Estimates for ideal, clean interfaces

- I4/mmm VNi3(101) on Fm-3m Ir(111): surrogate r2SCAN+rVV10 work of separation 5.56 J/m²
- monoclinic LaVO4(011)/tetragonal Cu2ZnGeSe4(101): surrogate r2SCAN+rVV10 work of separation 0.6 J/m²
- cubic Yb(100)/orthorhombic YScO3(001): surrogate r2SCAN+rVV10 (remark: this method failed a lab check: work of separation) work of separation 1.41 J/m²
- tetragonal W5Si3(110)/cubic Pb(111): surrogate r2SCAN+rVV10 work of separation 2.25 J/m²
- orthorhombic Cs2P3(111)/hexagonal CuI(10-10): surrogate r2SCAN+rVV10 work of separation 0.33 J/m²
- cubic Ir(100)/tetragonal BaHBr(001): surrogate r2SCAN+rVV10 (remark: this method failed a lab check: work of separation) work of separation 0.92 J/m²
- tetragonal Sr2Nb5O9(001)/orthorhombic Sr3P4(110): surrogate r2SCAN+rVV10 (remark: this method failed a lab check: work of separation) work of separation 1.07 J/m²
- Cmcm Hf3AlN(021) on C2/m Ga2O3(100): surrogate r2SCAN+rVV10 (remark: this method failed a lab check: work of separation) work of separation 2.47 J/m²
- P-62m TaN(10-10) on R-3c Ni3C(01-12): surrogate r2SCAN+rVV10 work of separation 4.08 J/m²
- orthorhombic AuSn4(010)/cubic LaTe(100): surrogate r2SCAN+rVV10 work of separation 1.35 J/m²
- cubic NdZn(111)/hexagonal Sr(0001): surrogate r2SCAN+rVV10 work of separation 1.44 J/m²
- orthorhombic CuSbS2(100)/orthorhombic BiCuS2(100): surrogate r2SCAN+rVV10 work of separation 0.68 J/m²
- cubic Ni3Si(100)/cubic TbAs(100): surrogate r2SCAN+rVV10 work of separation 2.85 J/m²
- Pnnm PtGe2(110) on P63/mmc Ti3Al(10-10): surrogate r2SCAN+rVV10 work of separation 3.43 J/m²
- cubic RuAl(100)/tetragonal MgTa2O6(100): surrogate r2SCAN+rVV10 (remark: this method failed a lab check: work of separation) work of separation 1.73 J/m²
- P4/mmm MnPd(001) on Fm-3m Co2FeAl(100): surrogate r2SCAN+rVV10 work of separation 5.27 J/m²
- hexagonal La10Si8O3(10-10)/trigonal Ta2N(0001): surrogate r2SCAN+rVV10 work of separation 3.15 J/m²
- tetragonal AuBr(001)/orthorhombic BaCl2(100): surrogate r2SCAN+rVV10 work of separation 0.15 J/m²
- P63mc PbI2(0001) [4H polytype] on F-43m GaAs(111)A: surrogate r2SCAN+rVV10 work of separation 0.24 J/m²
- tetragonal ZrO2(100)/trigonal Te(10-10): surrogate r2SCAN+rVV10 work of separation 0.33 J/m²
- P63/mmc Zr2InN(0001) on C2/c Ta2O5(100): surrogate r2SCAN+rVV10 (remark: this method failed a lab check: work of separation) work of separation 2.95 J/m²
- cubic BaNbO3(111)/cubic FeCo(110): surrogate r2SCAN+rVV10 work of separation 3.24 J/m²
- orthorhombic RuP2(010)/monoclinic Nb2O5(100): surrogate r2SCAN+rVV10 work of separation 1.27 J/m²
- P4/mmm CoPt(101) on Fm-3m KCl(100): surrogate r2SCAN+rVV10 (remark: this method failed a lab check: work of separation) work of separation 0.43 J/m²
- R-3m Bi3Se4(0001) on P63mc CdS(11-20): surrogate r2SCAN+rVV10 (remark: this method failed a lab check: work of separation) work of separation 0.23 J/m²
- Fm-3m LaSb(100) on F-43m YPtSb(100): surrogate r2SCAN+rVV10 (remark: this method failed a lab check: work of separation) work of separation 1.89 J/m²
- tetragonal CaGeN2(110)/trigonal La2O3(01-11): surrogate r2SCAN+rVV10 work of separation 1.31 J/m²
- cubic ScS(100)/cubic BN(111)B: surrogate r2SCAN+rVV10 (remark: this method failed a lab check: work of separation) work of separation 1.63 J/m²
- rhombohedral LiPb(10-11)/rhombohedral GaF3(10-14): surrogate r2SCAN+rVV10 (remark: this method failed a lab check: work of separation) work of separation 1.93 J/m²
- cubic TbHg(111)/cubic ZrRu(110): surrogate r2SCAN+rVV10 work of separation 2.96 J/m²
- orthorhombic NiGe(001)/cubic CaO(100): surrogate r2SCAN+rVV10 (remark: this method failed a lab check: work of separation) work of separation 1.1 J/m²
- orthorhombic Pd3Te2(010)/monoclinic Y2S3(10-1): surrogate r2SCAN+rVV10 (remark: this method failed a lab check: work of separation) work of separation 0.91 J/m²